Within ML-HSE06 + SOC, In0.875Ga0.125As0.125P0.875/AlAs0.75Sb0.25 on InAs(110) (remark: this method failed a lab check) is found to have a barrier height for holes going from the first layer to the second layer of -0.2 eV.

Within ML-HSE06 + SOC, GaSb/GaP0.0625Sb0.9375 on In0.375Al0.625As(001) (remark: this method failed a lab check) is found to have a barrier height for holes going from the first layer to the second layer of 0.1 eV.

the GaAs$_{1-x}$P$_{x}$ (x = 0.4375)/GaAs$_{1-x}$Sb$_{x}$ (x = 0.4375) interface on GaAs(001) was studied in ML-HSE06 + SOC (remark: this method failed a lab check), where its barrier height for holes going from the first layer to the second layer equals -0.7 eV.

the In$_{0.125}$Al$_{0.6875}$Ga$_{0.1875}$N/In$_{0.25}$Al$_{0.4375}$Ga$_{0.3125}$N interface on GaN(0001) was studied in ML-HSE06 + SOC (remark: this method failed a lab check), where its barrier height for holes going from the first layer to the second layer equals -0.3 eV.

In0.1875Al0.3125Ga0.5P/GaP0.4375Sb0.5625 on GaAs(001) was studied in ML-HSE06 + SOC (remark: this method failed a lab check), where its barrier height for holes going from the first layer to the second layer equals -1.1 eV.

Within ML-HSE06 + SOC, the In$_{0.375}$Ga$_{0.625}$As$_{0.4375}$Sb$_{0.5625}$/Al$_{x}$Ga$_{1-x}$Sb (x = 0.5) interface on InAs(001) (remark: this method failed a lab check) is found to have a barrier height for holes going from the first layer to the second layer of 0.0 eV.

In0.375Ga0.625As/In0.875Al0.125As on GaAs(001) was studied in ML-HSE06 + SOC (remark: this method failed a lab check), where its barrier height for holes going from the first layer to the second layer equals -0.1 eV.

the GaAs$_{1-x}$P$_{x}$ (x = 0.75)/Al$_{0.1875}$Ga$_{0.8125}$As$_{0.125}$P$_{0.875}$ interface on GaAs(001) was studied in ML-HSE06 + SOC (remark: this method failed a lab check), where its barrier height for holes going from the first layer to the second layer equals 0.1 eV.

In0.25Ga0.75As/Al0.375Ga0.625As0.75Sb0.25 on InP(110) was studied in ML-HSE06 + SOC (remark: this method failed a lab check), where its barrier height for holes going from the first layer to the second layer equals 0.0 eV.

In0.125Ga0.875P/Cd0.1875Mg0.8125S0.5625Se0.4375 on GaAs(001) was studied in ML-HSE06 + SOC (remark: this method failed a lab check), where its barrier height for holes going from the first layer to the second layer equals 1.5 eV.

the In$_{x}$Al$_{1-x}$P (x = 0.375)/Al$_{x}$Ga$_{1-x}$As (x = 0.8125) interface on MgS$_{0.8125}$Se$_{0.1875}$(110) was studied in ML-HSE06 + SOC (remark: this method failed a lab check), where its barrier height for holes going from the first layer to the second layer equals -0.4 eV.

Within ML-HSE06 + SOC, the In$_{0.375}$Ga$_{0.625}$As$_{0.8125}$P$_{0.1875}$/AlAs$_{1-x}$P$_{x}$ (x = 0.1875) interface on GaP(110) (remark: this method failed a lab check) is found to have a barrier height for holes going from the first layer to the second layer of 0.8 eV.

the Si$_{1-x}$Ge$_{x}$ (x = 0.5)/Si$_{1-x}$Ge$_{x}$ (x = 0.96875) interface on Si$_{0.75}$Ge$_{0.25}$(001) was studied in ML-HSE06 + SOC (remark: this method failed a lab check), where its barrier height for holes going from the first layer to the second layer equals -0.5 eV.

the InSb/In$_{0.3125}$Ga$_{0.6875}$As$_{0.4375}$Sb$_{0.5625}$ interface on Al$_{0.125}$Ga$_{0.875}$As(110) was studied in ML-HSE06 + SOC (remark: this method failed a lab check), where its barrier height for holes going from the first layer to the second layer equals 0.6 eV.

Within ML-HSE06 + SOC, Zn0.25Cd0.75Se/In0.875Al0.125As0.8125P0.1875 on GaAs(001) (remark: this method failed a lab check) is found to have a barrier height for holes going from the first layer to the second layer of -0.8 eV.

In0.4375Ga0.5625Sb/In0.125Al0.875Sb on AlAs(001) was studied in ML-HSE06 + SOC (remark: this method failed a lab check), where its barrier height for holes going from the first layer to the second layer equals 0.5 eV.

Within ML-HSE06 + SOC, the InP/AlP$_{1-x}$Sb$_{x}$ (x = 0.75) interface on GaSb(001) (remark: this method failed a lab check) is found to have a barrier height for holes going from the first layer to the second layer of -0.4 eV.

the Al$_{x}$Ga$_{1-x}$P (x = 0.375)/Al$_{0.8125}$Ga$_{0.1875}$As$_{0.1875}$P$_{0.8125}$ interface on GaAs(001) was studied in ML-HSE06 + SOC (remark: this method failed a lab check), where its barrier height for holes going from the first layer to the second layer equals 0.2 eV.

Within ML-HSE06 + SOC, the AlAs$_{1-x}$P$_{x}$ (x = 0.6875)/GaAs$_{0.3125}$P$_{0.1875}$Sb$_{0.5}$ interface on In$_{0.8125}$Ga$_{0.1875}$P(001) (remark: this method failed a lab check) is found to have a barrier height for holes going from the first layer to the second layer of -1.0 eV.

the Cd$_{x}$Mg$_{1-x}$S (x = 0.3125)/Si$_{1-x}$Ge$_{x}$ (x = 0.6875) interface on InAs(001) was studied in ML-HSE06 + SOC (remark: this method failed a lab check), where its barrier height for holes going from the first layer to the second layer equals -2.1 eV.

the Ge/Si$_{1-x}$Ge$_{x}$ (x = 0.9375) interface on Si$_{0.5625}$Ge$_{0.4375}$(001) was studied in ML-HSE06 + SOC (remark: this method failed a lab check), where its barrier height for holes going from the first layer to the second layer equals 0.1 eV.

the In$_{0.1875}$Al$_{0.25}$Ga$_{0.5625}$As/In$_{x}$Al$_{1-x}$As (x = 0.125) interface on In$_{0.8125}$Al$_{0.1875}$P(001) was studied in ML-HSE06 + SOC (remark: this method failed a lab check), where its barrier height for holes going from the first layer to the second layer equals 0.3 eV.

In0.1875Al0.125Ga0.6875As0.8125P0.1875/In0.6875Ga0.3125As on InP(001) was studied in ML-HSE06 + SOC (remark: this method failed a lab check), where its barrier height for holes going from the first layer to the second layer equals 0.0 eV.

Within ML-HSE06 + SOC, the Al$_{x}$Ga$_{1-x}$As (x = 0.8125)/In$_{0.625}$Al$_{0.3125}$Ga$_{0.0625}$P interface on InP(001) (remark: this method failed a lab check) is found to have a barrier height for holes going from the first layer to the second layer of 0.2 eV.